Machine-learning estimates, not calculations

Calculations on Ge migration by the vacancy mechanism in MgO (Fm-3m) (rock-salt, on Mg's site, paired with a vacancy of Mg, charge 0) with surrogate HSE yield a migration barrier of 2.58 eV.

Calculations on an Al–Br defect pair (AlSi–BrN) in beta-N4Si3 with ML-HSE (remark: shallow levels aren't counted) yield a (-/3-) CTL above the VBM of 5.77 eV.

Calculations on Mo_i diffusion in tetragonal O2Zr (q=+4) with ML-r²SCAN yield a migration barrier of 2.56 eV.

Calculations on F on O's site next to Mo on Ga's site in beta-Ga2O3 (C2/m) with surrogate HSE yield an E_b for F_O^{•} + Mo_Ga^{•••} ⇌ (F_O-Mo_Ga)^{••••} (positive = bound) of -1.34 eV.

Calculations on a Ta–Be defect pair (Ta_Hf–Be_i) in m-HfO2 with ML-HSE (remark: shallow levels aren't counted) yield a (-/2-) CTL above the VBM of 5.59 eV.

Calculations on P on Al's site next to Y on La's site in rhombohedral LaAlO3 (R-3c) with ML-predicted HSE (remark: shallow levels aren't counted) yield a (2+/0) CTL above the VBM of 4.41 eV.

With ML-HSE, we obtain for Mn on Al's site next to Sn on Al's site in α-Al2O3 (R-3c) an E_b for Mn_Al′ + Sn_Al′ ⇌ (Mn_Al-Sn_Al)′′ (positive = bound) of -0.19 eV.

Calculations on an I–Cl defect pair (I_O–Cl_i) in α-OSn (P4/nmm, #129) with ML-estimated HSE yield an E_b for neutral pair from neutral constituents (positive = bound) of 0.8 eV.

Calculations on a Mn–vacancy defect pair (MnTi–VO) in rutile (O2Ti) with ML-estimated HSE yield an E_b for Mn_Ti′ + Vac_O^{••} ⇌ (Mn_Ti-Vac_O)^{•} (positive = bound) of 0.29 eV.

Calculations on Cl migration by the vacancy mechanism in AlN (P63mc) (wurtzite, on N's site, paired with a vacancy of N, charge +3) with ML-estimated r²SCAN yield a migration barrier of 4.65 eV.

Calculations on Mn on Y's site next to N on O's site in cubic Y2O3 with ML-HSE yield an E_b for neutral pair from neutral constituents (positive = bound) of 1.05 eV.

With estimated HSE, we obtain for an Ag–Ni defect pair (Ag_Si–Ni_i) in diamond cubic Si (Fd-3m, #227) an E_b for Ag_Si^{×} + Ni_i^{×} ⇌ (Ag_Si-Ni_i)^{×} (positive = bound) of 0.8 eV.

Calculations on a F–In defect pair (FO–InGe) in quartz-type GeO2 with estimated HSE (remark: shallow levels aren't counted) yield a (+/0) CTL above the VBM of 0.51 eV.

Calculations on Zn_i diffusion in orthorhombic N2OSi2 (q=+1) with ML-predicted r²SCAN yield a migration barrier of 0.42 eV.

Calculations on an In–Re defect pair (InGa–ReGa) in alpha-GaN with ML-HSE yield an E_b for In_Ga^{×} + Re_Ga^{•••} ⇌ (In_Ga-Re_Ga)^{•••} (positive = bound) of -0.06 eV.

With ML-r²SCAN, we obtain for Ti_i diffusion in ordered zinc blende As2GaIn (q=+4) a migration barrier of 1.5 eV.

With estimated HSE, we obtain for P on O's site next to Si on Sn's site in rutile SnO2 (P42/mnm) (remark: shallow levels aren't counted) a (5+/3+) CTL above the VBM of 1.16 eV.

With ML-predicted HSE, we obtain for H migration by the interstitial mechanism in MoS2 (P63/mmc) (bulk 2H, charge -1) a migration barrier of 0.74 eV.

Calculations on diffusion of Se-site Te via Se vacancies in zinc blende SeZn (q=+1) with ML-predicted r²SCAN yield a migration barrier of 2.12 eV.

With ML-HSE, we obtain for a Mo–K defect pair (Mo_W–K_i) in 2H-Se2W an E_b for neutral pair from neutral constituents (positive = bound) of -0.08 eV.

With surrogate HSE, we obtain for a C–Na defect pair (C_Si–Na_i) in 4H-CSi (P6_3mc, #186) an E_b for neutral pair from neutral constituents (positive = bound) of 0.41 eV.

Calculations on Au on Si's site next to N on Si's site in zinc-blende SiGe (F-43m) (an ordered alloy) with ML-predicted HSE yield an E_b for E_F at midgap (positive = bound) of 0.65 eV.

With ML-HSE, we obtain for Ca on B's site next to a vacancy of B in BN (F-43m) (remark: shallow levels aren't counted) a (-/2-) CTL above the VBM of 2.93 eV.

With ML-estimated HSE, we obtain for a Cl–Mg defect pair (ClO–MgZn) in wurtzite OZn an E_b for Cl_O^{•} + Mg_Zn^{×} ⇌ (Cl_O-Mg_Zn)^{•} (positive = bound) of -0.11 eV.

With estimated HSE, we obtain for a Be–vacancy defect pair (BeSi–VO) in α-quartz O2Si an E_b for E_F at midgap (positive = bound) of 2.63 eV.

With estimated HSE, we obtain for a C–vacancy defect pair (CO–VO) in bixbyite O3Sc2 an E_b for C_O^{••} + Vac_O^{••} ⇌ (C_O-Vac_O)^{••••} (positive = bound) of -0.1 eV.

Calculations on diffusion of Al-site S via Al vacancies in fcc Al with estimated r²SCAN yield a migration barrier of 1.04 eV.

With surrogate HSE, we obtain for a H–Li defect pair (H_i–Li_i) in wurtzite BeO (remark: shallow levels aren't counted) a (2+/0) CTL above the VBM of 4.5 eV.

Calculations on an Al–Cu defect pair (Al_Zn–Cu_i) in zinc blende SZn (F-43m, #216) with ML-predicted HSE (remark: shallow levels aren't counted) yield a (2+/0) CTL below the CBM of 1.05 eV.

Calculations on Fe on Zr's site next to interstitial Co in HfZrO4 (Pc) (an ordered alloy) with ML-estimated HSE yield an E_b for Fe_Zr^{×} + Co_i^{•••} ⇌ (Fe_Zr-Co_i)^{•••} (positive = bound) of 0.96 eV.

Calculations on a Ce–Ce defect pair (CeO–CeO) in ceria (CeO2) (Fm-3m, #225) with estimated HSE yield an E_b for Ce_O^{•} + Ce_O^{•} ⇌ (Ce_O-Ce_O)^{••} (positive = bound) of 1.67 eV.

With ML-predicted r²SCAN, we obtain for diffusion of Y-site La via Y vacancies in rhombohedral FOY (q=-3) a migration barrier of 3.11 eV.